Surrogate-model predictions

YGa2 (0001) grown on Gd2BiO2 (101) was studied in surrogate r2SCAN+rVV10, where its W_sep equals 2.3 J m⁻².

Nb4O5 (100) grown on Pd2Ge (10-10) was studied in surrogate r2SCAN+rVV10, where its W_sep equals 3.2 J m⁻².

Within surrogate r2SCAN+rVV10, SrSn (111) grown on GaP (110) (remark: this method failed a lab check: work of separation) is found to have a W_sep of 1.1 J m⁻².

Within surrogate r2SCAN+rVV10, P21/m Ta2Se3(10-1) on I4/mmm VNi3(001) is found to have a W_sep of 1.9 J m⁻².

Sr (0001) grown on Nb3Au (111) was studied in surrogate r2SCAN+rVV10, where its W_sep equals 2.2 J m⁻².

F-43m AlAs(110) on P21/m Bi2In4S9(100) was studied in surrogate r2SCAN+rVV10, where its W_sep equals 0.8 J m⁻².

Within surrogate r2SCAN+rVV10, PtIn2 (110) grown on BP (110) (remark: this method failed a lab check: work of separation) is found to have a W_sep of 1.8 J m⁻².

Within surrogate r2SCAN+rVV10, Y2C3 (110) grown on LaSF (001) (remark: this method failed a lab check: work of separation) is found to have a W_sep of 1.4 J m⁻².

BaAg2 (011) grown on V (110) was studied in surrogate r2SCAN+rVV10, where its W_sep equals 2 J m⁻².

Within surrogate r2SCAN+rVV10, WP2 (021) grown on TiSb2 (101) is found to have a W_sep of 1.5 J m⁻².

ferroelectric orthorhombic ZrO2 (110) grown on RbAlF4 (001) was studied in surrogate r2SCAN+rVV10, where its W_sep equals 0.4 J m⁻².

Within surrogate r2SCAN+rVV10, P63/mmc Ho(0001) on P42/mnm MgF2(110) (remark: this method failed a lab check: work of separation) is found to have a W_sep of 1 J m⁻².

Fd-3m LuRh2(111) on P42/mnm IrO2(100) was studied in surrogate r2SCAN+rVV10, where its W_sep equals 5.3 J m⁻².

Within surrogate r2SCAN+rVV10, Ag(001) on B-ended Mo2B(001) (CuAl2 structure) (remark: this method has passed no lab check, and failed one on pairs that react) is found to have a W_sep of 2.5 J m⁻².

Cu2ZnSnS4 (100) grown on ZnGa2Se4 (100) was studied in surrogate r2SCAN+rVV10, where its W_sep equals 1.1 J m⁻².

ErMg (110) grown on BaWO4 (112) was studied in surrogate r2SCAN+rVV10 (remark: this method failed a lab check: work of separation), where its W_sep equals 1.4 J m⁻².

TlI (111) grown on CuGaSe2 (110) was studied in surrogate r2SCAN+rVV10, where its W_sep equals 0.3 J m⁻².

Within surrogate r2SCAN+rVV10, HoHg (110) grown on K3AuO (110) (remark: this method failed a lab check: work of separation) is found to have a W_sep of 1 J m⁻².

Within surrogate r2SCAN+rVV10, I4/mcm Mo5Si3(101) on Cmc21 Mg2PN3(100) (remark: this method failed a lab check: work of separation) is found to have a W_sep of 2 J m⁻².

Within surrogate r2SCAN+rVV10, Mo2N (001) grown on SrSe (100) (remark: this method failed a lab check: work of separation) is found to have a W_sep of 1.3 J m⁻².

Within surrogate r2SCAN+rVV10, Mo (111) grown on GaAs (111)B (remark: this method failed a lab check: work of separation) is found to have a W_sep of 3.3 J m⁻².

Within surrogate r2SCAN+rVV10, Pm-3n Mo3Ga(110) on Cmcm LaRh(010) is found to have a W_sep of 2.9 J m⁻².

AgYTe2 (101) grown on SrF2 (111) was studied in surrogate r2SCAN+rVV10, where its W_sep equals 0.5 J m⁻².

BaAg5 (0001) grown on CoSi2 (111) was studied in surrogate r2SCAN+rVV10, where its W_sep equals 2 J m⁻².